amorphous Sb38Ge24S38 by ML-r2SCAN+rVV10 (remark: a learned potential made the glass) => ΔE_f -0.07 eV/atom
Sb2FeTe5 (Cmcm) by ML-HSE06 => predicted band gap E_g 0.00 eV
Sb(0001) on Mg2SiO4(100) (olivine structure) by ML-r2SCAN+rVV10 (remark: this method failed a lab check) => ideal work of separation 0.37 J m-2
NaCu2Sn (R-3m) by ML-r2SCAN+rVV10 => bulk modulus B_0 47.7 GPa
Ca0.5Pb0.5Zr0.25Hf0.75O3/PbTiO3 on Y0.5Bi0.5Sc0.5Lu0.5O3(001) by an ML model of a dielectric-dependent hybrid with spin–orbit coupling (remark: this method failed a lab check) => conduction band discontinuity ΔE_c (positive if higher in PbTiO3) -2.02 eV
amorphous Ge23Sn6Se71 by ML-r2SCAN+rVV10 (remark: a learned potential made the glass) => density ρ 4.29 g/cc
hexagonal LaPt5 (No. 191), La–Pt antisite pair, charge: 0 by ML-r2SCAN => antisite pair formation energy (nearby sites) 5.07 eV
monoclinic ScTiPd6 (No. 8) by ML-r2SCAN => predicted band gap E_g 0.00 eV
CuWO4 (C2/c), (010) surface, from the bulk band edges by ML-HSE06 => E_vac − E_VBM 8.61 eV
KTbS2(0001) (R-3m) with a Re(0001) (P6_3/mmc) overlayer, fit 3 by ML-r2SCAN+rVV10 with HSE06 band edges (remark: this method failed a lab check; 4f levels left out) => n-type barrier height 2.95 eV
orthorhombic AgCrF4 (111) surface (No. 65) by ML-r2SCAN => E_vac − E_VBM 6.00 eV
hexagonal Sr2Pt9B6 (30-31) surface (No. 191) by ML-r2SCAN => r²SCAN adsorption energy of H2O -0.92 eV
tetragonal Cu4ZrS4 (001) surface (No. 121) by ML-r2SCAN+rVV10 => E_vac − E_VBM 5.80 eV
orthorhombic Rb2PaO4 (No. 38) by ML-r2SCAN => predicted band gap E_g 0.09 eV
tetragonal SrPd4In2 (No. 139) by ML-r2SCAN => bulk resistivity at room temperature 11.8 micro-ohm cm
orthorhombic Hg3SnP2Se2 (No. 47) by ML-r2SCAN+rVV10 => predicted band gap E_g 0.00 eV